Estimates, from a fitted model

# ML-estimated Young's modulus [gigapascals]; ML-estimated rigidity modulus [GPa]
AlC4Mn6Si, 252 103
Zr3Si0.19Ge0.81C2, 277 115
PdVTaRuZrC5, 326 130
C3Pt2Zr (P-3m1, no. 164), 190 75
LaP2Rh2, 189 72
Ba6Ge4O9Sm2, 86 34.2
La0.2Gd0.8 (R-3m, no. 166), 51 20.1
Zn10.63Ni0.468Co1.872, 141 52
Hg5Ni4Pt, 102 36.7
B2MnNb2, 434 180
C4Hf6RhSi, 304 125
As2GeO7, 136 54
TiCdSb, 96 36.5
As6Ga3Rb7, 23.7 9.2
Al14Ba12O33, 105 40.4
SrNiBAs, 113 44.3
AgCo3Sn, 150 56
La2S2Se, 82 31.1
Hf2V3.38Ge0.62, 173 68
Ti3Si0.29Ge0.71C2, 317 133
AlNi2B2, 254 98
Bi2CrPr4 (I4/mcm, no. 140), 60 22.9
Ti0.4Zr1.6SnC, 205 83
Sc0.5Yb1.5Si2O7, 195 69
MnGa5, 143 60
Mg0.92Pd0.08, 57 21.9
C4ClNO4, 16.9 6.6
Be3CaO4, 216 87
Ga2O7Si2, 197 72
Cu0.97Lu0.03, 133 49.1
V0.22Ti0.78B2, 569 250
BFe3N, 292 115